ML estimates (not first-principles results).

Cs<sub>9</sub>AsTe<sub>3</sub> (Pm-3m, no. 221) by ML-r2SCAN+rVV10 => mean electron mass 0.31 m_e
SnPb<sub>2</sub>SrTe<sub>4</sub> (P4/mmm, no. 123) by ML-r2SCAN+rVV10, without spin-orbit coupling, over all directions => mean electron mass 0.150 m_e